# Values estimated by a neural network for known or invented materials (not first-principles results)

| Crystal | Theory | Remark | Result |
|---|---|---|---|
| β-(AlₓGa₁₋ₓ)₂O₃ (x = 0.375)/β-AlInₓGa₁₋ₓO₃ (x = 0.5) interface, (010) orientation, at the in-plane lattice constant of β-Al₁.₂₅Ga₀.₇₅O₃ | an ML model of a dielectric-dependent hybrid + spin-orbit coupling | this method failed a lab check | valence-band edge of β-Al₀.₇₅Ga₁.₂₅O₃ above that of β-AlIn₀.₅Ga₀.₅O₃ -0.02 eV |
| BaTiO₃/KTaₓSb₁₋ₓO₃ (x = 0.75) interface, (001) orientation, at the in-plane lattice constant of PbSnO₃ | an ML model of a dielectric-dependent hybrid + spin-orbit coupling | this method failed a lab check | valence-band edge of BaTiO₃ above that of KTa₀.₇₅Sb₀.₂₅O₃ 0.49 eV |
| Ba0.5Pb0.5TiO3/Ba0.5Ca0.5Sn0.75Ti0.25O3 on YInO3(001) | an ML model of a dielectric-dependent hybrid + spin-orbit coupling | this method failed a lab check | valence-band edge of Ba₀.₅Pb₀.₅TiO₃ above that of Ba₀.₅Ca₀.₅Sn₀.₇₅Ti₀.₂₅O₃ 1.32 eV |
| SrₓPb₁₋ₓTiO₃ (x = 0.5)/LaAlₓY₁₋ₓO₃ (x = 0.5) interface, (001) orientation, at the in-plane lattice constant of KTaO₃ | an ML model of a dielectric-dependent hybrid + spin-orbit coupling | this method failed a lab check | valence-band edge of Sr₀.₅Pb₀.₅TiO₃ above that of LaAl₀.₅Y₀.₅O₃ 1.04 eV |
| BaSnₓTi₁₋ₓO₃ (x = 0.5)/SrSnₓTi₁₋ₓO₃ (x = 0.25) interface, (001) orientation, at the in-plane lattice constant of BaTi₀.₅Ge₀.₅O₃ | an ML model of a dielectric-dependent hybrid + spin-orbit coupling | this method failed a lab check | valence-band edge of BaSn₀.₅Ti₀.₅O₃ above that of SrSn₀.₂₅Ti₀.₇₅O₃ -0.21 eV |
| Sr0.5Pb0.5SnO3/K0.5Ag0.5NbO3 on GdScO3(001) | an ML model of a dielectric-dependent hybrid + spin-orbit coupling | this method failed a lab check | valence-band edge of Sr₀.₅Pb₀.₅SnO₃ above that of K₀.₅Ag₀.₅NbO₃ 0.20 eV |
| AgTaₓNb₁₋ₓO₃ (x = 0.75)/AgTaO₃ interface, (001) orientation, at the in-plane lattice constant of KTaO₃ | an ML model of a dielectric-dependent hybrid + spin-orbit coupling | this method failed a lab check | valence-band edge of AgTa₀.₇₅Nb₀.₂₅O₃ above that of AgTaO₃ 0.07 eV |
| KNbO₃/LaScₓIn₁₋ₓO₃ (x = 0.5) interface, (001) orientation, at the in-plane lattice constant of KNb₀.₅Sb₀.₅O₃ | an ML model of a dielectric-dependent hybrid + spin-orbit coupling | this method failed a lab check | valence-band edge of KNbO₃ above that of LaSc₀.₅In₀.₅O₃ 0.10 eV |
| KₓAg₁₋ₓNbO₃ (x = 0.5)/NaTaO₃ interface, (001) orientation, at the in-plane lattice constant of SrTiO₃ | an ML model of a dielectric-dependent hybrid + spin-orbit coupling | this method failed a lab check | valence-band edge of K₀.₅Ag₀.₅NbO₃ above that of NaTaO₃ 0.85 eV |
| β-AlₓIn₁₋ₓGaO₃ (x = 0.75)/β-(AlₓGa₁₋ₓ)₂O₃ (x = 0.25) interface, (010) orientation, at the in-plane lattice constant of β-Al₀.₂₅In₀.₂₅Ga₁.₅O₃ | an ML model of a dielectric-dependent hybrid + spin-orbit coupling | this method failed a lab check | valence-band edge of β-Al₀.₇₅In₀.₂₅GaO₃ above that of β-Al₀.₅Ga₁.₅O₃ -0.07 eV |
| β-AlGaO₃/β-AlInₓGa₁₋ₓO₃ (x = 0.25) interface, (−201) orientation, at the in-plane lattice constant of β-Ga₂O₃ | an ML model of a dielectric-dependent hybrid + spin-orbit coupling | this method failed a lab check | valence-band edge of β-AlGaO₃ above that of β-AlIn₀.₂₅Ga₀.₇₅O₃ -0.14 eV |
| PbTiO3/CaSn0.5Ge0.5O3 on K0.5Na0.5Ta0.5Nb0.5O3(001) | an ML model of a dielectric-dependent hybrid + spin-orbit coupling | this method failed a lab check | valence-band edge of PbTiO₃ above that of CaSn₀.₅Ge₀.₅O₃ 1.76 eV |
| BaHfₓTi₁₋ₓO₃ (x = 0.75)/BaTiO₃ interface, (001) orientation, at the in-plane lattice constant of PrScO₃ | an ML model of a dielectric-dependent hybrid + spin-orbit coupling | this method failed a lab check | valence-band edge of BaHf₀.₇₅Ti₀.₂₅O₃ above that of BaTiO₃ -0.57 eV |
| β-(InₓGa₁₋ₓ)₂O₃ (x = 0.125)/β-(AlₓGa₁₋ₓ)₂O₃ (x = 0.375) interface, (−201) orientation, at the in-plane lattice constant of β-AlIn₀.₂₅Ga₀.₇₅O₃ | an ML model of a dielectric-dependent hybrid + spin-orbit coupling | this method failed a lab check | valence-band edge of β-In₀.₂₅Ga₁.₇₅O₃ above that of β-Al₀.₇₅Ga₁.₂₅O₃ 0.27 eV |
| BaTiO3/La0.5Bi0.5ScO3 on AgTaO3(001) | an ML model of a dielectric-dependent hybrid + spin-orbit coupling | this method failed a lab check | valence-band edge of BaTiO₃ above that of La₀.₅Bi₀.₅ScO₃ -0.75 eV |
| K₀.₅Ag₀.₅Ta₀.₅Nb₀.₅O₃/BaGeO₃ interface, (001) orientation, at the in-plane lattice constant of La₀.₅Bi₀.₅LuO₃ | an ML model of a dielectric-dependent hybrid + spin-orbit coupling | this method failed a lab check | valence-band edge of K₀.₅Ag₀.₅Ta₀.₅Nb₀.₅O₃ above that of BaGeO₃ 0.08 eV |
| KNbO₃/KₓAg₁₋ₓNbO₃ (x = 0.5) interface, (001) orientation, at the in-plane lattice constant of K₀.₅Na₀.₅TaO₃ | an ML model of a dielectric-dependent hybrid + spin-orbit coupling | this method failed a lab check | valence-band edge of KNbO₃ above that of K₀.₅Ag₀.₅NbO₃ -0.35 eV |
| KNbO₃/BaSnO₃ interface, (001) orientation, at the in-plane lattice constant of PbTiO₃ | an ML model of a dielectric-dependent hybrid + spin-orbit coupling | this method failed a lab check | valence-band edge of KNbO₃ above that of BaSnO₃ 0.50 eV |
| β-(InₓGa₁₋ₓ)₂O₃ (x = 0.25)/β-(AlₓGa₁₋ₓ)₂O₃ (x = 0.125) interface, (001) orientation, at the in-plane lattice constant of β-Ga₂O₃ | an ML model of a dielectric-dependent hybrid + spin-orbit coupling | this method failed a lab check | valence-band edge of β-In₀.₅Ga₁.₅O₃ above that of β-Al₀.₂₅Ga₁.₇₅O₃ 0.11 eV |
| SrHfₓSn₁₋ₓO₃ (x = 0.5)/BaTiO₃ interface, (001) orientation, at the in-plane lattice constant of LaScO₃ | an ML model of a dielectric-dependent hybrid + spin-orbit coupling | this method failed a lab check | valence-band edge of SrHf₀.₅Sn₀.₅O₃ above that of BaTiO₃ -1.01 eV |
| Na0.5Ag0.5NbO3/NaTa0.5Sb0.5O3 on AgNbO3(001) | an ML model of a dielectric-dependent hybrid + spin-orbit coupling | this method failed a lab check | valence-band edge of Na₀.₅Ag₀.₅NbO₃ above that of NaTa₀.₅Sb₀.₅O₃ 1.25 eV |
| β-Al1.5Ga0.5O3/β-Al0.75Ga1.25O3 on β-Al0.25In0.25Ga1.5O3(010) | an ML model of a dielectric-dependent hybrid + spin-orbit coupling | this method failed a lab check | valence-band edge of β-Al₁.₅Ga₀.₅O₃ above that of β-Al₀.₇₅Ga₁.₂₅O₃ -0.16 eV |
| β-Al₁.₂₅In₀.₅Ga₀.₂₅O₃/β-(AlₓGa₁₋ₓ)₂O₃ (x = 0.75) interface, (010) orientation, at the in-plane lattice constant of β-Al₀.₂₅Ga₁.₇₅O₃ | an ML model of a dielectric-dependent hybrid + spin-orbit coupling | this method failed a lab check | valence-band edge of β-Al₁.₂₅In₀.₅Ga₀.₂₅O₃ above that of β-Al₁.₅Ga₀.₅O₃ 0.00 eV |
| β-Al0.75Ga1.25O3/β-In0.25Ga1.75O3 on β-In0.5Ga1.5O3(−201) | an ML model of a dielectric-dependent hybrid + spin-orbit coupling | this method failed a lab check | valence-band edge of β-Al₀.₇₅Ga₁.₂₅O₃ above that of β-In₀.₂₅Ga₁.₇₅O₃ -0.09 eV |